Estimates for ideal, clean interfaces

{"formula": "tetragonal Sn(101) grown on cubic BaNbO3(111)", "xc": "ML-predicted r²SCAN+rVV10", "W_sep [J/m2]": 2.14}
{"formula": "Al(001) on HfO2(110) (polar orthorhombic hafnia structure)", "xc": "ML-predicted r²SCAN+rVV10", "remark": "this method failed a lab check: a work of adhesion's change between two substrates", "W_sep [J/m2]": 1.58}
{"formula": "Cmcm LaRh(010) on P4/mbm Mo3B2(110)", "xc": "ML-predicted r²SCAN+rVV10", "W_sep [J/m2]": 3.11}
{"formula": "CuPd(110)–Sc-terminated ScB2(0001) (aluminium diboride type) interface", "xc": "ML-predicted r²SCAN+rVV10", "remark": "this method has passed no lab check, and failed one on pairs that react", "W_sep [J/m2]": 4.11}
{"formula": "cubic Ca(100) grown on hexagonal Hf(0001)", "xc": "ML-predicted r²SCAN+rVV10", "W_sep [J/m2]": 1.86}
{"formula": "tetragonal TiAl(001) grown on orthorhombic Zr3AlN(001)", "xc": "ML-predicted r²SCAN+rVV10", "W_sep [J/m2]": 3.86}
{"formula": "Ce(001)–B-terminated ScB2(0001) (aluminium diboride type) interface", "xc": "ML-predicted r²SCAN+rVV10", "remark": "this method has passed no lab check, and failed one on pairs that react", "W_sep [J/m2]": 5.12}
{"formula": "cubic Rh(100) grown on monoclinic ZnAs2(100)", "xc": "ML-predicted r²SCAN+rVV10", "remark": "this method failed a lab check: work of separation", "W_sep [J/m2]": 2.33}
{"formula": "tetragonal TiH2(101) grown on trigonal ZrTe2(0001)", "xc": "ML-predicted r²SCAN+rVV10", "W_sep [J/m2]": 0.58}
{"formula": "hexagonal Pd2Ge(10-10) grown on tetragonal RuO2(100)", "xc": "ML-predicted r²SCAN+rVV10", "W_sep [J/m2]": 1.76}
{"formula": "tetragonal Sn(110) grown on hexagonal LaSeF(10-10)", "xc": "ML-predicted r²SCAN+rVV10", "remark": "this method failed a lab check: work of separation", "W_sep [J/m2]": 0.47}
{"formula": "TiSi2(010) (Cmcm) grown on tetragonal Ba4As2O(110)", "xc": "ML-predicted r²SCAN+rVV10", "remark": "this method failed a lab check: work of separation", "W_sep [J/m2]": 0.88}
{"formula": "Pmmn Cu3Al(001) on Pm-3m LaMg(111)", "xc": "ML-predicted r²SCAN+rVV10", "W_sep [J/m2]": 2.48}
{"formula": "trigonal SnS2(0001) grown on orthorhombic RuSb2(110)", "xc": "ML-predicted r²SCAN+rVV10", "W_sep [J/m2]": 0.32}
{"formula": "monoclinic SrBi2O4(100) grown on orthorhombic RbO(011)", "xc": "ML-predicted r²SCAN+rVV10", "W_sep [J/m2]": 0.22}
{"formula": "cubic ScPt3(111) grown on tetragonal TaO2(101)", "xc": "ML-predicted r²SCAN+rVV10", "W_sep [J/m2]": 3.24}